| Crystal | Theory | Remark | Formation energy per atom [eV per atom] |
|---|---|---|---|
| amorphous ZrO2-HfO2-La2O3 (25.9 mol% HfO2 and 8.1 mol% La2O3, balance ZrO2) | ML-r2SCAN+rVV10 | a learned potential made the glass | -3.71 |